ErYAsO [No. 160] / ML-r²SCAN+rVV10 / minimum unscreened plasma frequency: 1.96 eV
Hf8Sb11 [No. 44] / ML-r²SCAN / minimum unscreened plasma frequency: 1.28 eV
La3Ir2Al7 [No. 166] / ML-r²SCAN / minimum unscreened plasma frequency: 2.89 eV
Hf2Cr6NiIr2Pt [R3m] / ML-r²SCAN / minimum unscreened plasma frequency: 1.62 eV
Y5Ti4Co3Ge [No. 6] / ML-r²SCAN / minimum unscreened plasma frequency: 1.10 eV
La5Ca3Ag [No. 193] / ML-r²SCAN / minimum unscreened plasma frequency: 1.63 eV
Al4V8Ni3As2 [Pma2] / ML-r²SCAN / minimum unscreened plasma frequency: 0.89 eV
Sc12Co4Sb9Te6Rh3 [No. 160] / ML-r²SCAN / minimum unscreened plasma frequency: 0.80 eV
Ta2Hf2Al [Cmcm] / ML-r²SCAN / minimum unscreened plasma frequency: 2.14 eV
Mn4Co3Rh [No. 69] / ML-r²SCAN / minimum unscreened plasma frequency: 3.56 eV
Ca11MgSb9 [Iba2] / ML-r²SCAN+rVV10 / minimum unscreened plasma frequency: 0.96 eV
Ba2Ir2Pt [Immm] / ML-r²SCAN / minimum unscreened plasma frequency: 1.08 eV
FeNi14As [No. 38] / ML-r²SCAN / minimum unscreened plasma frequency: 3.56 eV
YAu3Ge [No. 99] / ML-r²SCAN / minimum unscreened plasma frequency: 5.22 eV
SrGa4Cu [No. 1] / ML-r²SCAN / minimum unscreened plasma frequency: 3.71 eV
RhNiZn [Amm2] / ML-r²SCAN / minimum unscreened plasma frequency: 3.71 eV